Machine-learning estimates, not calculations

formula, theory, remark, work of separation [J/m²]
film of cubic BaSnO3 (110) on orthorhombic BiInO3 (100), surrogate r2SCAN+rVV10, -, 2.63
TiO2-terminated cubic perovskite-type SrTiO3 (001) with a Be (0001) overlayer, surrogate r2SCAN+rVV10, this method failed a lab check: a work of adhesion's change between two substrates, 1.24
film of tetragonal TaMoN (001) on 1T'-MoTe2 (001), surrogate r2SCAN+rVV10, -, 1.09
film of orthorhombic AlGaN2 (110) [wurtzite (10-10)] on tetragonal SrAu2O4 (100), surrogate r2SCAN+rVV10, -, 2.5
film of cubic V3Ge (110) on orthorhombic CaZrO3 (001), surrogate r2SCAN+rVV10, this method failed a lab check: work of separation, 2.27
P63/mcm Ti5Si3(10-10) on I-4 Ti3Ge(110), surrogate r2SCAN+rVV10, -, 3.82
film of tetragonal Mo3B2 (110) on SiO2 (101) [I-42d], surrogate r2SCAN+rVV10, this method failed a lab check: work of separation, 2.83
film of orthorhombic Co2Si (001) on tetragonal Nb3Si2 (110), surrogate r2SCAN+rVV10, -, 4.79
film of orthorhombic Sr2Ta2O7 (010) on orthorhombic Ca3SiO (100), surrogate r2SCAN+rVV10, -, 1.25
film of trigonal Nd2O2Se (0001) on hexagonal CaAgP (0001), surrogate r2SCAN+rVV10, -, 0.89
film of cubic Li3Sb (111) on trigonal MgBr2 (0001), surrogate r2SCAN+rVV10, -, 0.26
orthorhombic perovskite-type LaInO3 (010) with a Cd (0001) overlayer, surrogate r2SCAN+rVV10, this method failed a lab check: a work of adhesion's change between two substrates, 1.8